Approximate values from a learned model for possibly hypothetical materials.

With ML-HSE06, we obtain for ScSeO4 in P-421m an estimated band gap Eg of 4.1 eV. With ML-DD-r2SCANH with spin-orbit coupling, we obtain for LaAgScTaO₆ in F4̄3m an estimated band gap Eg of 4.7 eV. With ML-HSE06, we obtain for C28I40Cl4Li2Nb in P1 an estimated band gap Eg of 1.7 eV. With ML-DD-r2SCANH, we obtain for CsDyCdSO2 in P-1 (remark: 4f levels left out) an estimated band gap Eg of 4.4 eV.